{"compound": "Ga0.75In0.25P/Ga0.5Al0.5P heterojunction, pseudomorphic on GaAs0.875P0.125(001)", "method": "ML-HSE06+SOC", "remark": "this method failed a lab check", "electron barrier from the first layer into the second [eV]": -0.35}
{"compound": "Al0.625Ga0.375As0.125P0.875/Al0.8125Ga0.1875As on GaAs(001)", "method": "ML-HSE06+SOC", "remark": "this method failed a lab check", "electron barrier from the first layer into the second [eV]": 0.31}
{"compound": "GaAs0.25P0.75/In0.5625Al0.4375As on In0.375Ga0.625As(001)", "method": "ML-HSE06+SOC", "remark": "this method failed a lab check", "electron barrier from the first layer into the second [eV]": 0.01}
{"compound": "GaAs/Ga0.8125Al0.1875As heterojunction, pseudomorphic on In0.3125Ga0.6875P(001)", "method": "ML-HSE06+SOC", "remark": "this method failed a lab check", "electron barrier from the first layer into the second [eV]": 0.11}
{"compound": "Ga0.5625In0.4375As/In0.1875Ga0.8125As0.75Sb0.25 heterojunction, pseudomorphic on GaAs(001)", "method": "ML-HSE06+SOC", "remark": "this method failed a lab check", "electron barrier from the first layer into the second [eV]": 0.23}
{"compound": "Cd0.0625Mg0.9375Se0.9375Te0.0625/MgSe0.9375Te0.0625 on GaAs(110)", "method": "ML-HSE06+SOC", "remark": "this method failed a lab check", "electron barrier from the first layer into the second [eV]": 0.10}
{"compound": "In0.625Ga0.375As0.9375P0.0625/CdSe heterojunction, pseudomorphic on InP(001)", "method": "ML-HSE06+SOC", "remark": "this method failed a lab check", "electron barrier from the first layer into the second [eV]": 0.02}
{"compound": "Zn0.875Mg0.125O/Al0.625In0.375N heterojunction, pseudomorphic on GaN(0001)", "method": "ML-HSE06+SOC", "remark": "this method failed a lab check", "electron barrier from the first layer into the second [eV]": -0.19}
{"compound": "In0.5625Al0.0625Ga0.375As/In0.375Al0.125Ga0.5As heterojunction, pseudomorphic on ZnTe(001)", "method": "ML-HSE06+SOC", "remark": "this method failed a lab check", "electron barrier from the first layer into the second [eV]": 0.14}
{"compound": "Ga0.1875Al0.8125N/Zn0.625Mg0.375O heterojunction, pseudomorphic on Al0.5Ga0.5N(10−10)", "method": "ML-HSE06+SOC", "remark": "this method failed a lab check", "electron barrier from the first layer into the second [eV]": -0.84}
{"compound": "InP0.375As0.625/AlP heterojunction, pseudomorphic on In0.77Ga0.23As(001)", "method": "ML-HSE06+SOC", "remark": "this method failed a lab check", "electron barrier from the first layer into the second [eV]": 0.28}
{"compound": "Zn0.9375Cd0.0625S0.375Se0.625/Ga0.4375Al0.5625As heterojunction, pseudomorphic on GaAs(001)", "method": "ML-HSE06+SOC", "remark": "this method failed a lab check", "electron barrier from the first layer into the second [eV]": 0.37}
{"compound": "Al0.5625In0.4375As/InAs heterojunction, pseudomorphic on GaSb(001)", "method": "ML-HSE06+SOC", "remark": "this method failed a lab check", "electron barrier from the first layer into the second [eV]": -0.69}
{"compound": "Ge/Si0.59375Ge0.40625 on GaAs(110)", "method": "ML-HSE06+SOC", "remark": "this method failed a lab check", "electron barrier from the first layer into the second [eV]": -0.20}
{"compound": "Hg0.25Zn0.75Se0.625Te0.375/In0.0625Al0.875Ga0.0625Sb on GaSb(001)", "method": "ML-HSE06+SOC", "remark": "this method failed a lab check", "electron barrier from the first layer into the second [eV]": 0.94}
{"compound": "In0.3125Al0.1875Ga0.5N/AlN heterojunction, pseudomorphic on GaN(0001)", "method": "ML-HSE06+SOC", "remark": "this method failed a lab check", "electron barrier from the first layer into the second [eV]": 1.72}